crystal & theory & remark & energy of formation [eV per atom] \\
\hline
amorphous Zn41In27Sn24W8 oxide & ML-r2SCAN+rVV10 & a learned potential made the glass & -1.76 \\